# Surrogate-model predictions for known or invented materials (not calculations)

formula  space group  system  functional  remark  result
Al2TaO6  P42/mnm  (001) surface  ML-r²SCAN  -  workfunction 6.73 eV
a-La2Sn2O7–SiGe interface  -  -  ML-r2SCAN with hybrid band edges  a learned potential made the glass; this method failed a lab check  CBO (La2Sn2O7 relative to SiGe) 0.53 eV
K2PbCl4  Pbam  -  ML-r2SCAN+U and HSE06  -  ε(0) 9.6
Zr7Sc2U14Mo (110) surface  P2/m  -  ML-RPBE  -  E_ads(O) from RPBE -2.59 eV